At the ML model of the study of a defect (r²SCAN+rVV10, against HSE06's band edges, with one trapped carrier's self-interaction removed) level, tellurium substituting for iodine in orthorhombic K₁₆Na₃Zn₃I₇Br₁₈ (Cmmm) (remark: further charges may be stable) shows a defect's formation energy in mid-gap, under the growth that favours it of 1.0 eV.

According to ML-r²SCAN with HSE06 band edges, nitrogen substituting for oxygen in orthorhombic TiGeO₄ (Cmmm) (remark: further charges may be stable) has a transition level above valence band (+1/0) of 0.3 eV.

According to ML-r2SCAN, monoclinic Li₂BaP₂O₇ (C2/c) has a shear modulus of 31 GPa.

According to ML-r²SCAN+rVV10, CsNaMg2Bi2 (P4mm) has an estimated band gap of 0.7 eV.

According to ML-r2SCAN, the (110) surface of cubic RbN₂ (Fd-3m) has a surface energy of 0.2 J/m2.

At the ML-r²SCAN with HSE06 band edges level, AlN(10-10) covered by YCu₅ (remark: this method failed a lab check) shows an electron barrier of 2.6 eV.

At the ML-r²SCAN+rVV10 with HSE06 band edges level, a hexagonal Cr₂AlC(0001) contact to orthorhombic Rb₂P₃(111) (remark: this method failed a lab check) shows an electron barrier of 0.8 eV.

At the ML-r2SCAN level, Au as a dilute alloying solute in bcc W shows a heat of solution from its element of 2.0 eV.

At the ML-r2SCAN level, tetragonal Mg₂Be₂₄Co₆CuSi₃ (P-4m2) shows a formation energy of -0.2 eV/atom.

At the ML model of a dielectric-dependent hybrid + SOC level, a SrSnO₃/SrZrₓSn₁₋ₓO₃ (x = 0.25) heterostructure, (001) orientation, at the in-plane lattice constant of BaSnO₃ (remark: this method failed a lab check) shows an electron barrier from the first layer into the second of 1.2 eV.

At the ML-HSE06 + SOC level, a GaAs₁₋ₓSbₓ (x = 0.375)/In₀.₁₈₇₅Al₀.₂₅Ga₀.₅₆₂₅P heterostructure, (001) orientation, at the in-plane lattice constant of In₀.₃₇₅Al₀.₆₂₅As (remark: this method failed a lab check) shows an electron barrier from the first layer into the second of 0.1 eV.

According to ML-HSE06, cubic Rb₂KAsCl₆ (Fm-3m) has an estimated band gap of 4.3 eV.